Approximate values from a learned model for possibly hypothetical materials.

formula  symmetry  method  remark  result
amorphous Al51Sr31Ta18 oxide  -  ML-HSE06  a learned potential made the glass  estimated electronic gap counting tail states 5.18 eV
ordered Mg0.5Zn0.5MnSnS4  I4/mmm, tetragonal  ML-HSE06  -  estimated energy gap 0.06 eV